Machine-learning estimates for known or invented materials (not simulated directly):

We ran ML-r2SCAN+U+rVV10 on KCdCrCl₆ (P-31c) and found that its energy offset of the next same-spin conduction band is 0.0 eV.
We ran ML-r2SCAN+U+rVV10 on NiCoI₄ (P2/m) and found that its energy offset of the next same-spin conduction band is 0.0 eV.